Surrogate-model predictions

Vacancy-assisted diffusion of substitutional S on C sites in carbon in Fd-3m (diamond-cubic, +1 charge state) was studied in ML-predicted DFT-r2SCAN, where its migration barrier equals 7.69 eV.

Within estimated DFT-r2SCAN, vacancy-assisted diffusion of substitutional Zn on Ti sites in titanium monocarbide in Fm-3m (rock-salt) is found to have a migration barrier of 4.8 eV.

Within ML-DFT-r2SCAN, Nb migration by the interstitial mechanism in SiO2 in P3221 (α-quartz, charge +1) is found to have a migration barrier of 1.17 eV.

Within ML-predicted DFT-r2SCAN, Y migration by the interstitial mechanism in In2O3 in Ia-3 (bixbyite, charge +3) is found to have a migration barrier of 1.73 eV.

Fe interstitial migration in aluminum oxide in R-3c (corundum, +1 charge state) was studied in estimated DFT-r2SCAN, where its migration barrier equals 2.74 eV.

Within surrogate DFT-r2SCAN, vacancy-assisted diffusion of substitutional Mg on Zn sites in zinc telluride (-2 charge state) is found to have a migration barrier of 1.28 eV.

Within ML-predicted DFT-HSE06, Cr interstitial migration in boron nitride in P6_3/mmc (hexagonal, +2 charge state) is found to have a migration barrier of 0.47 eV.

P interstitial migration in silicon carbide in P6_3mc (4H, neutral) was studied in surrogate DFT-r2SCAN, where its migration barrier equals 1.45 eV.

Within ML-predicted DFT-r2SCAN, Li migration by the vacancy mechanism in Ge in Fd-3m (diamond-cubic, on Ge's site, paired with a vacancy of Ge, charge +1) is found to have a migration barrier of 1 eV.

Sn migration by the interstitial mechanism in YF3 in Pnma (orthorhombic, charge 0) was studied in ML-DFT-r2SCAN, where its migration barrier equals 0.71 eV.

Mo interstitial migration in indium(III) phosphide (+1 charge state) was studied in surrogate DFT-r2SCAN, where its migration barrier equals 1.01 eV.

Vacancy-assisted diffusion of substitutional C on O sites in zirconium orthosilicate in I4_1/amd (zircon-type, -2 charge state) was studied in ML-estimated DFT-HSE06, where its migration barrier equals 4 eV.

Within ML-predicted DFT-r2SCAN, vacancy-assisted diffusion of substitutional Fe on Sn sites in stannic oxide in P4_2/mnm (rutile, neutral) is found to have a migration barrier of 3.5 eV.

Vacancy-assisted diffusion of substitutional I on Si sites in silicon (neutral) was studied in ML-predicted DFT-r2SCAN, where its migration barrier equals 1.84 eV.

Within estimated DFT-r2SCAN, vacancy-assisted diffusion of substitutional Sb on Ga sites in gallium(III) phosphide (-1 charge state) is found to have a migration barrier of 2.33 eV.

Zr migration by the vacancy mechanism in ZnO in P63mc (wurtzite, on Zn's site, paired with a vacancy of Zn, charge 0) was studied in estimated DFT-r2SCAN, where its migration barrier equals 1.43 eV.